Note: every value here is a machine-learned estimate of the named method's result; none was calculated or measured. Some random noise has been added.

The surrogate HSE06 number for the binding energy (cost of moving the two defects far apart, all species neutral) of the Sr_Mg substitutional defect next to Zr substituting for Mg in MgO is 0.7 eV.
The predicted binding energy (separated minus paired, all defects neutral) for an extra Ta atom between lattice sites directly beside Li at a site normally held by Sn in litharge-type SnO, using surrogate HSE06, is 1.4 eV.
The table lists the surrogate HSE06 neutral complex binding energy for an interstitial Al atom and the Bi-on-O substitution on neighbouring sites in Sc2O3 as 2.9 eV.
According to surrogate HSE06, the binding energy (energy released when two neutral defects form a neutral pair) for a single Li adatom and one Cu atom adsorbed on the sheet in adjacent positions in the monolayer MoTe2 lattice equals about 0.9 eV.
In surrogate HSE06, the association energy (energy released on pairing, with all species neutral) associated with the nearest-neighbour pair of Ti at a site normally held by In and substitutional Ta on the Ga site in InGaAs2 is 0.64 eV.
If surrogate HSE06 is used for a pair of adjacent defects in rutile GeO2 comprising a single H interstitial and P substituting for O (remark: all defects neutral), the resulting defect-pair binding energy is 1.8 eV.
Note on an extra O atom between lattice sites and the Bi_O substitutional defect on neighbouring sites in hexagonal La2O3: binding energy (separated minus paired, all defects neutral) with surrogate HSE06 is 0.8 eV.
With the surrogate HSE06 functional, the neutral-pair binding energy for the first-neighbour pair formed by an extra C atom between lattice sites and interstitial C in MgO works out to about 3.60 eV.
The surrogate HSE06 prediction for the defect-defect binding energy of O at a site normally held by S directly beside the Nb_i defect in bulk 2H-WS2 (remark: all defects neutral) is about 0.26 eV.
Applied to the Si monovacancy next to Sn occupying one Si site in SiC (F-43m) (remark: all defects neutral), surrogate HSE06 gives the pair binding energy as 0.0 eV.
